| Crystal | Space group | Theory | Estimated smallest same-k valence-to-conduction gap with SOC [eV] |
|---|---|---|---|
| FeIrI6 | C2 | ML-r2SCAN+rVV10 | 0.71 |
| Rb4MgSb6Te12 | P2/c | ML-r2SCAN+rVV10 | 0.87 |